BaMn3Se3 (P6_3/m, no. 176) by ML-r²SCAN -> vibrational free energy (600 K) -195 meV/atom
TlAlTeO6 (P-31c) by ML-r²SCAN -> vibrational free energy (600 K) -25 meV/atom
FeTaWO6 (P4_2nm, no. 102) by ML-r2SCAN+U -> vibrational free energy (600 K) -48 meV/atom
Ge3W2O12 (R-3c, no. 167) by ML-r²SCAN -> vibrational free energy (600 K) -33 meV/atom